Rough figures, taken from calculations and perturbed at random.

Checked the approximate PBE0 binding energy of the complex (energy cost of separating the pair) for (F<sub>O</sub>–Sc<sub>Zr</sub>)<sup>•</sup> formed from F<sub>O</sub><sup>•</sup> + Sc<sub>Zr</sub><sup>×</sup> for F on O's site next to Sc on Zr's site in monoclinic ZrO2 (P21/c) and got 0.0 eV.
Based on approximate PBE0, the binding energy of the complex (energy cost of separating the pair) for (La<sub>Zr</sub>–La<sub>Zr</sub>)′′ formed from La<sub>Zr</sub>′ + La<sub>Zr</sub>′ for the lanthanum–lanthanum complex (LaZr–LaZr) in HfZrO<sub>4</sub> (HZO) (Pc, chemically ordered alloy) is estimated at about -0.16 eV.
Here the binding energy of the complex (energy cost of separating the pair) for Fermi energy at mid-gap for Ge on Y's site next to Ge on Y's site in cubic Y2O3 (Ia-3) is given by approximate HSE06 as 0.21 eV.
Result for the beryllium–vacancy complex (BeAl–VAs) in AlAs (aluminum arsenide), approximate r2SCAN level, binding energy of the complex (energy cost of separating the pair) for (Be<sub>Al</sub>–V<sub>As</sub>)′ formed from Be<sub>Al</sub>′ + V<sub>As</sub><sup>×</sup>: 0.8 eV.
The table lists the approximate HSE06 binding energy of the complex (energy cost of separating the pair) for (N<sub>O</sub>–V<sub>O</sub>)<sup>×</sup> formed from N<sub>O</sub>′ + V<sub>O</sub><sup>•</sup> for the nitrogen–vacancy complex (NO–VO) in A-lanthanum(III) oxide (remark: a level of N_O–v_O may be missing) as about 0.35 eV.
